AgPdMg2 (Fm-3m, #225)
functional: ML-r2SCAN
Drude plasma frequency: 8.20 eV

Co6Zn3CaBa2 (R-3m, #166)
functional: ML-r2SCAN
Drude plasma frequency: 2.70 eV

InZn2Mg (Amm2, #38)
functional: ML-r2SCAN
Drude plasma frequency: 8.06 eV

MnNb2Ru5B2 (Cmmm)
functional: ML-r2SCAN
Drude plasma frequency: 2.72 eV

Ca6Cu3Ge5 (Cm)
functional: ML-r2SCAN
Drude plasma frequency: 2.36 eV

Zn7Be7Sc7ZrGe2 (C2/m, #12)
functional: ML-r2SCAN
Drude plasma frequency: 2.87 eV

Y5Si2 (P2_1/m, #11)
functional: ML-r2SCAN
Drude plasma frequency: 1.29 eV

Ca4Ti12Fe10Ge3Pd2 (P4/mmm, #123)
functional: ML-r2SCAN
Drude plasma frequency: 2.48 eV

Ca2PdZn3Ge4 (P-4m2)
functional: ML-r2SCAN
Drude plasma frequency: 5.01 eV

Ca10Zr12Mn3N12 (R3c)
functional: ML-r2SCAN
Drude plasma frequency: 1.50 eV

LuPtIr (Pnma)
functional: ML-r2SCAN
Drude plasma frequency: 3.05 eV

Ti2AgSe4 (P2/m, #10)
functional: ML-r2SCAN
Drude plasma frequency: 2.30 eV